Predictions of a model fitted to DFT for materials that may not exist (not calculations)

[an ML model of a dielectric-dependent hybrid + spin-orbit coupling] interface of β-Al0.75In0.5Ga0.75O3 with β-Ga1.25Al0.75O3, coherently strained to (010)-oriented β-Al0.75Ga1.25O3 (remark: this method failed a lab check): valence band offset ΔEv (positive if lower in β-Al0.75Ga1.25O3) = 0.09 eV
[an ML model of a dielectric-dependent hybrid + spin-orbit coupling] interface of β-AlGa0.5In0.5O3 with β-Ga1.5Al0.5O3, coherently strained to (010)-oriented β-Al0.5Ga1.5O3 (remark: this method failed a lab check): valence band offset ΔEv (positive if lower in β-Al0.5Ga1.5O3) = -0.08 eV